{"compound": "YAg on AlSb(001)", "method": "ML-r2SCAN", "interfacial energy σ [J/m²]": -0.6}
{"compound": "amorphous 79.5HfO2·12.7La2O3·7.8Nb2O5", "method": "ML-r²SCAN+rVV10", "remark": "a learned potential made the glass", "per-atom formation energy [eV/atom]": -3.6}
{"compound": "monolayer ZrNCl on IrO2(110)", "method": "ML-r²SCAN+rVV10", "energy per unit area to separate the interface into unrelaxed slabs [J/m²]": 0.3}
{"compound": "MgAl2C2 (0001) (P-3m1)/K3Sb (10-11) (P63/mmc) interface, lattice match 2", "method": "ML-r²SCAN+rVV10 with HSE06 band edges", "valence band offset (film relative to the substrate) [eV]": -0.2}
{"compound": "Li9LaGa4Rh3", "space_group": "I-43m", "system": "neutral La vacancy, La-rich", "method": "ML-r2SCAN", "ΔEf [eV]": 3.0}
{"compound": "Ir2ZnB2", "space_group": "I4/mmm", "system": "(103) surface", "method": "an ML model of the study of adsorption in HSE06+D4 (starting from r²SCAN+rVV10's structures)", "HSE06-D4 Ead of S [eV]": -1.6}
{"compound": "Pt3Pd10Ni3Zn2Mg14 (211) surface", "space_group": "Amm2", "method": "ML-r2SCAN", "electron work function [eV]": 4.0}
{"compound": "TiZr on top of a-SiO2", "method": "ML-r2SCAN", "remark": "a learned potential made the glass; this method failed a lab check", "Φm,eff [eV]": 3.7}
{"compound": "Y3Mg3CuSi6RuO22", "space_group": "P-1", "method": "ML-r2SCAN", "formation energy per atom [eV/atom]": -3.0}
{"compound": "amorphous Si63Pd25Ti12 oxide", "method": "ML-r²SCAN with HSE06's shift", "remark": "a learned potential made the glass; this method failed a lab check", "predicted Tauc bandgap Eg [eV]": 4.2}
{"compound": "Fe2MoClO4F3", "space_group": "P-1", "method": "ML-HSE06", "predicted bandgap [eV]": 3.1}
{"compound": "Zn2TiY", "space_group": "I41/amd", "method": "ML-r²SCAN, from the Fermi surface", "⟨ωp⟩ [eV]": 2.3}
{"compound": "HfO2", "space_group": "Pbca", "system": "(001) surface, from the bulk band edges", "method": "ML-r2SCAN", "valence band maximum below the vacuum level [eV]": 8.3}
{"compound": "GeTeS4", "space_group": "P21/c", "system": "at 300 K", "method": "ML-r²SCAN+rVV10", "kL (no isotope scattering) [W/(m·K)]": 1.2}
{"compound": "TmAu (110) (Pm-3m) on top of LaCu2 (10-11) (P6/mmm)", "method": "ML-r²SCAN+rVV10", "remark": "this method failed a lab check", "interfacial work of separation [J/m²]": 2.2}
{"compound": "K2GeTeO6", "space_group": "R3", "method": "ML-r2SCAN", "electron effective mass m* [m0]": 0.5}